At the ML-DFT-HSE06 level, VI<sub>3</sub> [Cmcm, #63] shows an ε<sub>∞</sub> of 5.93.
At the ML-DFT-r2SCAN level, Sr3Al3Si2SbO14 [P321] shows a r2SCAN high-frequency relative permittivity of 2.94.